formula  functional  remark  electron barrier [eV]
Ti3Cu4/4H-SiC(0001) stack  ML-r2SCAN with HSE06 band edges  this method failed a lab check  1.22
WRh3/AlN(10-10) stack  ML-r2SCAN with HSE06 band edges  this method failed a lab check  3.04
TiNi/AlGaN2(000-1) stack  ML-r2SCAN with HSE06 band edges  this method failed a lab check  1.33
Rh3Se8/GaP(001) stack  ML-r2SCAN with HSE06 band edges  this method failed a lab check  1.27
V/AlN(000-1) stack  ML-r2SCAN with HSE06 band edges  this method failed a lab check  1.61
Sn/SiGe(110) stack  ML-r2SCAN with HSE06 band edges  this method failed a lab check  0.78
YRh2/O-terminated diamond(110) stack  ML-r2SCAN with HSE06 band edges  this method failed a lab check  3.71
ScNi2Ga/GaN(000-1) stack  ML-r2SCAN with HSE06 band edges  this method failed a lab check  0.38
YNi on O-terminated diamond(001)  ML-r2SCAN with HSE06 band edges  this method failed a lab check  3.97
ZrZn2/4H-SiC(0001) stack  ML-r2SCAN with HSE06 band edges  this method failed a lab check  1.00
HfRh/diamond(111) stack  ML-r2SCAN with HSE06 band edges  this method failed a lab check  4.14
Ta3B4/4H-SiC(0001) stack  ML-r2SCAN with HSE06 band edges  this method failed a lab check  0.95
Nb3Pt/AlN(000-1) stack  ML-r2SCAN with HSE06 band edges  this method failed a lab check  2.05
TiPt8/N-terminated diamond(111) stack  ML-r2SCAN with HSE06 band edges  this method failed a lab check  1.43
V3B2/H-terminated diamond(111) stack  ML-r2SCAN with HSE06 band edges  this method failed a lab check  4.55
NbB on 3C-SiC(110)  ML-r2SCAN with HSE06 band edges  this method failed a lab check  0.57